LuO$_{3}$V perovskite (121); ML-DFT (r2SCAN); ionization potential: 3.98 eV
Cu$_{3}$F$_{4}$O$_{12}$Ta$_{4}$Zn (10$\bar{1}$) (space group P$\bar{1}$); ML-r2SCAN+rVV10; ionization potential: 6.99 eV
GaO$_{6}$Rh$_{3}$ (10$\bar{1}$0) (space group R$\bar{3}$); ML-DFT (r2SCAN); ionization potential: 5.17 eV
As$_{6}$B$_{5}$In$_{5}$Te$_{6}$ (10$\bar{1}$2) (space group P3c1); ML-r2SCAN+rVV10; ionization potential: 5.05 eV
H8C8SN8 (space group C2/c), (001) surface; ML-DFT (r2SCAN); ionization potential: 5.99 eV
Bi$_{2}$La$_{4}$S$_{9}$ (201) (space group Pnma); ML-r2SCAN+rVV10; ionization potential: 5.29 eV
Ca2LuNbO6 (space group Pmm2), (010) surface; ML-DFT (r2SCAN); ionization potential: 6.34 eV
MgO$_{7}$P$_{2}$ (010) (space group Fdd2); ML-DFT (r2SCAN); ionization potential: 8.86 eV
Au$_{2}$LaO$_{4}$ (11$\bar{1}$) (space group C2/c); ML-DFT (r2SCAN); ionization potential: 5.16 eV
Ca$_{2}$N$_{2}$Sr (0001) (space group P$\bar{3}$m1); ML-r2SCAN+rVV10; ionization potential: 2.15 eV
RaO2 (space group I4/mmm), (001) surface; ML-r2SCAN+rVV10; ionization potential: 4.46 eV
BaF$_{8}$Sc$_{2}$ (100) (space group C2/m); ML-DFT (r2SCAN); ionization potential: 9.20 eV